These calculated values have been blurred a little, so none is exact

We ran approximate r2SCAN on mobile interstitial N, q = 0 in C (diamond-cubic, unpaired electrons: 1) and found that its kinetic barrier to long-range diffusion (in all three dimensions) is 2.06 eV.
When vacancy-mediated scandium diffusion in ZnO [P63mc] (wurtzite, on Zn's site, paired with a vacancy of Zn, charge -1) is calculated with approximate r2SCAN, the energy barrier for diffusion (excluding formation) (within the (0 0 1) plane) is 1.26 eV.